Approximate values: calculated results with some random noise added.

The entry for the In0.5625Al0.4375As0.8125P0.1875–InxAl1−xP (x = 0.9375) heterointerface, pseudomorphic on InP(110) records the approximate HSE06 + spin-orbit coupling electron barrier from In0.5625Al0.4375As0.8125P0.1875 into In0.9375Al0.0625P as -0.01 eV.
As for K0.5Ag0.5NbO3/CaHfO3 on SrTiO3(001) (remark: this method failed a lab check: barrier for electrons), the electron barrier from K0.5Ag0.5NbO3 into CaHfO3 with approximate dielectric-dependent hybrid + spin-orbit coupling comes out at 3.4 eV.
Note that the approximate HSE06 + spin-orbit coupling electron barrier from AlP into AlAs for the AlP–AlAs heterointerface, pseudomorphic on AlP0.75Sb0.25(001) is about 0.34 eV.
If approximate HSE06 + spin-orbit coupling is used for the GaSb–InxGa1−xAs (x = 0.9375) heterointerface, pseudomorphic on InAs(001), the resulting electron barrier from GaSb into In0.9375Ga0.0625As is -0.9 eV.
The approximate dielectric-dependent hybrid + spin-orbit coupling result for the electron barrier from β-AlIn0.25Ga0.75O3 into β-AlGaO3 of β-AlIn0.25Ga0.75O3/β-AlGaO3 on β-Ga2O3(010) is 0.6 eV.
[approximate HSE06 + spin-orbit coupling] The electron barrier from In0.1875Al0.8125As0.125Sb0.875 into InAs for the In0.1875Al0.8125As0.125Sb0.875–InAs heterointerface, pseudomorphic on InAs(001) is about -1.48 eV.
The approximate HSE06 + spin-orbit coupling functional places the electron barrier from Si0.28125Ge0.71875 into Ge for the Si1−xGex (x = 0.71875)–Ge heterointerface, pseudomorphic on Ge(110) at -0.02 eV.
The electron barrier from Ge into Si0.25Ge0.75 for the Ge–Si1−xGex (x = 0.75) heterointerface, pseudomorphic on Ge(001), according to approximate HSE06 + spin-orbit coupling, is about -0.1 eV.
Approximate HSE06 + spin-orbit coupling electron barrier from In0.125Al0.875As into Al0.4375Ga0.5625As for the InxAl1−xAs (x = 0.125)–AlxGa1−xAs (x = 0.4375) heterointerface, pseudomorphic on GaAs(001): -0.02 eV.
